Surrogate-model predictions (not first-principles results)

Compound & Space group & Case & Theory & Remark & Energy of formation for net charge -1 with the electron chemical potential at the VBM [eV] \\
\hline
Au3Y3Sb4 & No. 220 & interstitial hydrogen (H_i), optimal growth conditions for forming the defect & ML-r2SCAN with HSE06 band edges & further charges may be stable & 2.81 \\
HgCuAgSiS4 & No. 82 & fluorine on the sulfur site (F_S), optimal growth conditions for forming the defect & ML-r2SCAN with HSE06 band edges & further charges may be stable & 2.70 \\
InNaS2 & No. 166 & silicon on the sulfur site (Si_S), optimal growth conditions for forming the defect & ML-r2SCAN with HSE06 band edges & further charges may be stable & 5.29 \\
AlCaF5 & No. 15 & oxygen on the fluorine site (O_F), optimal growth conditions for forming the defect & ML-r2SCAN with HSE06 band edges & further charges may be stable & 5.87 \\
InAs & F-43m & Gd on In's site, in the growth that favours it most & ML-r2SCAN with HSE06 band edges & further charges may be stable & 3.14 \\
AlBiO3 & No. 161 & silicon on the aluminum site (Si_Al), optimal growth conditions for forming the defect & ML-r2SCAN with HSE06 band edges & further charges may be stable & 8.01 \\
HgP2 & No. 33 & carbon on the phosphorus site (C_P), optimal growth conditions for forming the defect & ML-r2SCAN with HSE06 band edges & further charges may be stable & 3.17 \\
Sr9Cu2Zn4O14 & C2/m & N on O's site, in the growth that favours it most & ML-r2SCAN with HSE06 band edges & further charges may be stable & 5.59 \\
MoY2O6 & No. 113 & vacancy on the yttrium sublattice (V_Y), optimal growth conditions for forming the defect & ML-r2SCAN with HSE06 band edges & further charges may be stable & 6.69 \\
Ag4Y4Te4Se3S & No. 2 & magnesium on the yttrium site (Mg_Y), optimal growth conditions for forming the defect & ML-r2SCAN+rVV10 with HSE06 band edges & further charges may be stable & 1.22 \\
TaScBa2O6 & No. 225 & interstitial hydrogen (H_i), optimal growth conditions for forming the defect & ML-r2SCAN with HSE06 band edges & further charges may be stable & 6.67 \\
LaNaTeS & P21/c & Pd on S's site, in the growth that favours it most & ML-r2SCAN with HSE06 band edges & further charges may be stable & 2.66 \\
Al2BaAs2 & No. 14 & vacancy on the aluminum sublattice (V_Al), optimal growth conditions for forming the defect & ML-r2SCAN+rVV10 with HSE06 band edges & further charges may be stable & 2.55 \\
Ag3VSe2S2 & Cmm2 & S vacancy, in the growth that favours it most & ML-r2SCAN with HSE06 band edges & further charges may be stable & 2.83 \\
InHg2CuS4 & No. 31 & nitrogen on the sulfur site (N_S), optimal growth conditions for forming the defect & ML-r2SCAN with HSE06 band edges & further charges may be stable & 4.13 \\
HgAg2GeTe2S2 & No. 5 & nitrogen on the tellurium site (N_Te), optimal growth conditions for forming the defect & ML-r2SCAN+rVV10 with HSE06 band edges & further charges may be stable & 3.65 \\
Li4SbNb3O12 & No. 149 & vacancy on the lithium sublattice (V_Li), optimal growth conditions for forming the defect & ML-r2SCAN with HSE06 band edges & further charges may be stable & 3.19 \\
ZnCd4Te5 & No. 160 & aluminum on the zinc site (Al_Zn), optimal growth conditions for forming the defect & ML-r2SCAN+rVV10 with HSE06 band edges & further charges may be stable & 2.92 \\
In6TeO12 & No. 148 & antimony on the tellurium site (Sb_Te), optimal growth conditions for forming the defect & ML-r2SCAN with HSE06 band edges & further charges may be stable & 2.81 \\
GaLaO3 & No. 167 & magnesium on the gallium site (Mg_Ga), optimal growth conditions for forming the defect & ML-r2SCAN with HSE06 band edges & further charges may be stable & 2.10 \\
CdP4 & No. 14 & selenium on the phosphorus site (Se_P), optimal growth conditions for forming the defect & ML-r2SCAN with HSE06 band edges & further charges may be stable & 2.12 \\
GaInO3 & No. 12 & interstitial indium (In_i), optimal growth conditions for forming the defect & ML-r2SCAN with HSE06 band edges & further charges may be stable & 8.66 \\
YPO4 & No. 141 & interstitial yttrium (Y_i), optimal growth conditions for forming the defect & ML-r2SCAN with HSE06 band edges & further charges may be stable & 12.94 \\
Mn2GeO4 & No. 111 & vacancy on the manganese sublattice (V_Mn), optimal growth conditions for forming the defect & ML-r2SCAN with HSE06 band edges & further charges may be stable & 3.80 \\
ThNI & No. 129 & interstitial hydrogen (H_i), optimal growth conditions for forming the defect & ML-r2SCAN+rVV10 with HSE06 band edges & further charges may be stable & 4.39 \\
AgZn2AlS4 & I-42m & Yb on Ag's site, in the growth that favours it most & ML-r2SCAN with HSE06 band edges & further charges may be stable & 6.19 \\
Ba2Sc2O5 & Ima2 & interstitial H, in the growth that favours it most & ML-r2SCAN with HSE06 band edges & further charges may be stable & 3.76 \\
ZnCuAgSiS4 & No. 82 & copper on the zinc site (Cu_Zn), optimal growth conditions for forming the defect & ML-r2SCAN+rVV10 with HSE06 band edges & further charges may be stable & 0.96 \\
ZnMgS2 & No. 115 & aluminum on the zinc site (Al_Zn), optimal growth conditions for forming the defect & ML-r2SCAN with HSE06 band edges & further charges may be stable & 5.33 \\
Ag2SO3 & No. 14 & cadmium on the silver site (Cd_Ag), optimal growth conditions for forming the defect & ML-r2SCAN with HSE06 band edges & further charges may be stable & 4.64 \\
In3PO4 & P63 & N on O's site, in the growth that favours it most & ML-r2SCAN with HSE06 band edges & further charges may be stable & 1.17 \\
CaTi4O9 & Pmmn & Ca vacancy, in the growth that favours it most & ML-r2SCAN with HSE06 band edges & further charges may be stable & 4.85 \\